Throughout this document, values are a machine-learned model's estimates of what the named functional would produce, not calculations or measurements. Some random noise has been added.

For reference, the estimated r²SCAN dopant segregation energy (best interface site relative to the semiconductor interior, negative if the interface is preferred) for an interface between ScGe and Si(110) containing Pd at an interstitial site (remark: an idealized interface) is about -1.94 eV.
Question: For one vanadium atom in an interstitial position at the PtAl2 (relaxed from COD 9009032)/Si(110) interface (remark: an idealized interface), what is the interface segregation energy (referenced to the dopant inside the semiconductor, negative if the best interface site attracts it) in estimated r²SCAN? Answer: about -2.4 eV.
According to estimated r²SCAN, the interface segregation energy (lowest-energy interface site minus semiconductor bulk site) for the PdGa5/Si(110) heterointerface hosting a single O interstitial (remark: an idealized interface) equals -0.2 eV.
The estimated r²SCAN value of the energy of segregation (dopant at the optimal interface site minus dopant in the semiconductor) for an extra Sc atom between lattice sites where Pt3In meets Si(110) (remark: an idealized interface) is -2.8 eV.
Method: estimated r²SCAN; property: segregation energy (minimum dopant energy over interface sites minus its energy within the semiconductor); structure: the Cr_i defect placed at the a-La0.8Si0.2O1.6-on-Si(001) interface (remark: an idealized interface; a learned potential made the glass); value: -0.7 eV.
For one Sn atom in place of a host Si atom at an interface site in the a-Ta0.7La0.3O2.2/Si(001) stack (remark: an idealized interface; a learned potential made the glass), we find the estimated r²SCAN segregation energy (negative when the best interface site is more stable than a site inside the semiconductor) to be about 0.24 eV.
Going by estimated r²SCAN, the bulk-to-interface transfer energy (dopant energy at the best interface site minus that in the semiconductor) for the Na_i defect at the boundary between SiGe(001) and a film of LaSe (relaxed from COD 1539378) (remark: an idealized interface) should be -1.8 eV.
